crystal, space group, system, method, remark, result
Y24AlIn7Se48, P6_322, vacant Se site (Va_Se), ML-DD-RSH-CAM, further charges may be stable, donor level (0/1+) above Ev 1.9 eV
YAlTeO6, P312, -, ML-r²SCAN, -, high-frequency dielectric constant ε∞ (r2SCAN) 3.5
SnNS, Pnna, -, ML-r²SCAN+rVV10, without LO-TO splitting, highest optical phonon frequency at Γ 1978 1/cm
film of Os3Mg on a-Al2O3, -, -, ML-r²SCAN, a learned potential made the glass, work of adhesion Wad for rigid separation 2.1 J m-2
CsCd(SCN)3, P2_1, -, "ML-r²SCAN, averaged at 300 K, over all directions", -, mean hole effective mass mh* 6 m₀
Hf3TaCo4, P4/mmm, -, ML-r²SCAN, -, plasma energy 3.9 eV
K2LiMgCl5, Cmc2_1, -, ML-r²SCAN+rVV10, -, estimated E_gap 5.7 eV
(201)-oriented Ba2SiTc2OS6 surface, P-42_1m, from the bulk band edges, ML-r²SCAN, -, valence band maximum below the vacuum level 4.9 eV
1L WSe2 covered by a-Hf0.9Zn0.1O1.9, -, -, ML-r²SCAN with hybrid band edges, a learned potential made the glass; this method failed a lab check, electron barrier height 1.5 eV
Tm2CdTe3S, R32, -, ML-r²SCAN, -, hole effective mass mh* 0.5 m₀
Sc2PO, R-3m, (10-14) surface, ML-r²SCAN, -, workfunction 2.9 eV
Zr6S, P-1, "one sulfur and one zirconium atom with their lattice sites swapped, charge: 0", ML-r²SCAN, -, E_f (close antisite pair) 2.6 eV